Machine-learning estimates, not calculations

According to ML-estimated HSE06, Al at a Sc site paired with a Sr_Sc substitution in bixbyite Sc2O3 has an association energy for Al_Sc(0) + Sr_Sc(-1) → Al_Sc–Sr_Sc(-1) of 0.38 eV. According to ML-predicted HSE06, a H_i interstitial beside a P_O substitution in α-quartz SiO2 has a binding energy (positive if they attract) (between neutral defects) of 4.7 eV. According to surrogate HSE06, Cl on Si's site next to interstitial Cr in silicon has a defect-pair binding energy for Cl_Si(0) + Cr_i(0) → Cl_Si–Cr_i(0) of 1.61 eV. At the ML-HSE06 level, Ti on C's site next to interstitial Fe in 4H-SiC in P63mc shows a binding energy (positive if they attract) (Ti_C(+1) + Fe_i(+1) → Ti_C–Fe_i(+2)) of 0.71 eV. At the estimated HSE06 level, the first-neighbour pair formed by substitutional P on the O site and Sr on the Zr sublattice in m-ZrO2 shows a binding energy evaluated at the host's own trapped hole's level of 0.61 eV. According to ML-estimated HSE06, a single I atom replacing N directly beside an extra Fe atom between lattice sites in wurtzite AlN in P63mc has a pair binding energy (I_N(+2) + Fe_i(0) → I_N–Fe_i(+2)) of 0.31 eV. According to ML-estimated HSE06, the first-neighbour pair formed by Nb substituting for Hf and W substituting for Hf in monoclinic HfO2 in P21/c has a binding energy (positive if they attract) (between neutral defects) of 0.05 eV. According to surrogate HSE06, an extra Cr atom between lattice sites as a nearest neighbour of a single Ti atom replacing Zn in InGaZnO4 in P2/m (an ordered alloy) has a binding energy (attraction positive) for Ti_Zn(+2) + Cr_i(0) → Ti_Zn–Cr_i(+2) of 0.24 eV.